La4Al3Zn8In2Ga3 [Cm] by ML-r2SCAN => bulk modulus K 74 GPa
cubic barium oxide (100)/4H silicon carbide (11-20) interface by ML-r²SCAN+rVV10 with HSE06 band edges => VBM of BaO relative to SiC -2.1 eV
1L palladium diselenide contacted by ruthenium aluminide (110) by ML-r²SCAN+rVV10 with HSE06 band edges (remark: this method failed a lab check) => electron barrier height 1.0 eV
CaSmCrZnO6 [P2_1] by ML-r²SCAN+rVV10 (remark: 4f levels left out) => predicted band-gap energy 0.3 eV